Estimates from a network trained on simulations for possibly hypothetical materials (not simulated directly).

According to ML-hybrid DFT (HSE06), S on As's site in MgInAsS in R3m (remark: further charges may be stable) has a transition level above valence band (+1/0) of 1.31 eV.
At the ML-hybrid DFT (HSE06) level, interstitial In in InCo7O12 in P-1 (remark: further charges may be stable) shows a transition level above valence band (+1/0) of 2.65 eV.
At the ML-PBE0 level, a Zr substitutional on La in LaAlO3 in R-3c (remark: further charges may be stable) shows a transition level above valence band (+1/0) of 4.81 eV.
According to ML-hybrid DFT (HSE06), a La substitutional on Sr in Sr4Cu2O7 in P2_1/c (remark: further charges may be stable) has a transition level above valence band (+1/0) of 1.58 eV.
At the ML-hybrid DFT (HSE06) level, a F substitutional on O in AgZn2GaO4 in I-42m (remark: further charges may be stable) shows a transition level above valence band (+1/0) of 1.61 eV.
At the ML-hybrid DFT (HSE06) level, a S antisite on the As site in ZnAlAsS in R3m (remark: further charges may be stable) shows a transition level above valence band (+1/0) of 2.29 eV.
According to ML-hybrid DFT (HSE06), Tl vacancy in CsNaTlSb in R3m (remark: further charges may be stable) has a transition level above valence band (+1/0) of 0.19 eV.
At the ML-hybrid DFT (HSE06) level, C on O's site in PbTiO4 in Pc (remark: further charges may be stable) shows a transition level above valence band (+1/0) of 2.43 eV.
According to ML-r2SCAN with HSE06 band edges, an Al substitutional on Zn in AgZn2FeO4 in P2_1/m (remark: further charges may be stable) has a transition level above valence band (+1/0) of 2.22 eV.
At the ML-r2SCAN with HSE06 band edges level, a Ru substitutional on Zn in Ca2ZnMoO6 in I4/m (remark: further charges may be stable) shows a transition level above valence band (+1/0) of 3.14 eV.
At the ML-r2SCAN with HSE06 band edges level, interstitial O in RbMg2(HPO4)(PO4) in P-1 (remark: further charges may be stable) shows a transition level above valence band (+1/0) of 1.22 eV.
According to ML-hybrid DFT (HSE06), an As antisite on the Al site in In3AlAs4 in P-43m (remark: further charges may be stable) has a transition level above valence band (+1/0) of 0.78 eV.
According to ML-DD-RSH-CAM, a F substitutional on O in Ti(SeO3)2 in P2_1/c (remark: further charges may be stable) has a transition level above valence band (+1/0) of 3.77 eV.
At the ML-r2SCAN with HSE06 band edges level, a Bi vacancy defect in Y2BiGaO7 in Imma (remark: further charges may be stable) shows a transition level above valence band (+1/0) of 1.44 eV.
According to ML-r2SCAN with HSE06 band edges, a K antisite on the Hg site in CsKHgO2 in I4mm (remark: further charges may be stable) has a transition level above valence band (+1/0) of 1.28 eV.
At the ML-hybrid DFT (HSE06) level, a F substitutional on O in MgSeO4 in Cmcm (remark: further charges may be stable) shows a transition level above valence band (+1/0) of 2.48 eV.